According to ML-r²SCAN+rVV10, quasi-harmonic to first order, Mn4 Si1 Ta2 Zn1 in P4/mmm, no. 123 has an α<sub>V</sub>/3 at 300 K (r2SCAN) of 9.8 ppm/°C. According to ML-r²SCAN, quasi-harmonic to first order, N5 O24 Tb21 in P312, no. 149 has an α<sub>V</sub>/3 at 300 K (r2SCAN) of 6.9 ppm/°C. At the ML-r2SCAN level, Au1 Ta3 in Immm, no. 71 shows a direction-averaged coefficient of linear thermal expansion (CLTE) at 300 K of 7.2 ppm/°C. According to ML-r²SCAN, quasi-harmonic to first order, Ag3 As4 La1 Y2 in R32, no. 155 has an α<sub>V</sub>/3 at 300 K (r2SCAN) of 14.7 ppm/°C. At the ML-r²SCAN, quasi-harmonic to first order level, As8 O1 in P-3m1, no. 164 shows an α<sub>V</sub>/3 at 300 K (r2SCAN) of 11.3 ppm/°C. According to ML-r²SCAN+rVV10, quasi-harmonic to first order, C4 Ta3 Zr1 in R-3m, no. 166 has an α<sub>V</sub>/3 at 300 K (r2SCAN) of 5.9 ppm/°C. At the ML-r2SCAN level, N64 V63 W1 in Fm-3m, no. 225 shows a direction-averaged coefficient of linear thermal expansion (CLTE) at 300 K of 7.0 ppm/°C. According to ML-r²SCAN, quasi-harmonic to first order, AcAlO3 in Pnma has an α<sub>V</sub>/3 at 300 K (r2SCAN) of 8.4 ppm/°C.